Predictions of a model fitted to DFT for known or invented materials

ML-r²SCAN+rVV10 run on YOCl (yttrium oxide chloride) in P4/nmm (remark: without LO-TO splitting) finished: top optical phonon = 536 cm-1
ML-r²SCAN+rVV10 run on C19H20O in Cmc21 (remark: without LO-TO splitting) finished: top optical phonon = 3183 cm-1